Machine-learning estimates for known or invented materials

| compound | symmetry | system | theory | remark | result |
|---|---|---|---|---|---|
| a-Mg–Al–Si–O (30.9 at.% Mg, 7.2 at.% Al, 6.7 at.% Si and 55.2 at.% O) | - | - | an ML model of a learned potential | - | ρ_mass 2.86 g/cm3 |
| Mg2TaBO6 | Pnma | - | ML-r2SCAN | without LO-TO splitting | ω_max(Γ) 1092 1/cm |
| amorphous Hf17Ta18Se57Te8 | - | - | ML-r2SCAN | a learned potential made the glass | static dielectric constant ε0 18.1 |
| TiRu–H-terminated diamond (110) interface | - | - | ML-r2SCAN | - | interfacial energy 1.75 J/m2 |
| MgNb2Se4 | C2/m | - | ML-r2SCAN | - | estimated energy band gap 0.00 eV |
| a-Si–Sn–B–O (14.2 at.% Si, 13.1 at.% Sn, 7.3 at.% B and 65.5 at.% O) | - | - | ML-r²SCAN+rVV10 | a learned potential made the glass | elastic modulus 67 GPa |
| Sr3Cr2Sn3N4(112) slab | P4/mmm | - | ML-r2SCAN | - | surface formation energy 0.75 J/m2 |
| amorphous Ti64Zr23Nb13 oxide | - | - | ML-r²SCAN+rVV10 | a learned potential made the glass | formation energy per atom -3.32 eV per atom |
| cadmium (0001) on a sinoite-type disilicon dinitride oxide (110) substrate | - | - | ML-r²SCAN+rVV10 | this method failed a lab check | interfacial cleavage energy 1.01 J/m2 |
| HfRh–β-Ga2O3 (001) interface | - | - | ML-r2SCAN | - | interfacial energy -2.38 J/m2 |
| TaFe6Bi6Sb2 | I4/mmm | - | ML-r2SCAN | - | ρ(300 K) 82 μΩ-cm |
| ML antimonene/thallium (0001) | - | - | ML-r²SCAN+rVV10 | - | Wad (unrelaxed) 0.49 J/m2 |
| GaAs5 | Pna21 | - | ML-r²SCAN+rVV10 | - | electron effective mass 0.37 mₑ |
| Bi4O4Se3 | Amm2 | Pb dopant on a Bi site | an ML model of the study of a defect (r²SCAN, against HSE06's band edges) | further charges may be stable | ΔHf of the defect at EF = E_VBM + Eg/2 in its most favorable growth limit -0.06 eV |
| Li2NiP2S6 | P312 | - | ML-r2SCAN | - | shear modulus 20.6 GPa |
| PbAu2O5(211) slab | Pmn21 | - | ML-r²SCAN+rVV10 | - | surface formation energy 0.89 J/m2 |
| SrAu2S2 | I41/amd | Li on Sr's site, in the growth that favours it most | ML-r²SCAN+rVV10 with HSE06 band edges | further charges may be stable | formation energy ΔEf with the Fermi level at the center of the bandgap 0.29 eV |
| film of hexagonal tungsten diboride (0001) on antifluorite potassium sulfide (111) | - | - | ML-r²SCAN+rVV10 with HSE06 band edges | this method failed a lab check | electron injection barrier 2.32 eV |
| ML MoSSe (Se side down)/ruthenium (11-20) | - | - | ML-r²SCAN+rVV10 | - | Wad (unrelaxed) 1.75 J/m2 |
| bilayer Ti2PS2 | - | - | ML-r²SCAN+rVV10 | this method failed a lab check | reversible work of separation per unit interface area 0.371 J/m2 |
| Th8Mo3Te4S | R-3m | neutral Te vacancy, in the tellurium-rich limit | ML-r²SCAN+rVV10 | - | formation enthalpy 3.94 eV |
| KTa0.25Nb0.75O3–potassium tantalate heterointerface, coherently strained to (001)-oriented LaScO3 | - | - | an ML model of a dielectric-dependent hybrid+SOC | this method failed a lab check | electron barrier from the first layer into the second layer 0.57 eV |
| a-Ti29.24Sn3.32P0.66O66.78 | - | - | ML-r2SCAN | a learned potential made the glass | static dielectric constant ε0 28.1 |
| Sc2Co2Al | I4/mmm | (118) surface | ML-r2SCAN | - | surface formation energy 1.82 J/m2 |